Rough figures, taken from calculations and perturbed at random

{"compound": "bixbyite In2O3", "space_group": "Ia-3", "system": "O–O defect pair (O_i–O_i)", "method": "approximate hybrid DFT (HSE06)", "Eb (energy released on pairing) for (O_i-O_i)•• formed from O_i• + O_i• [eV]": 0.14}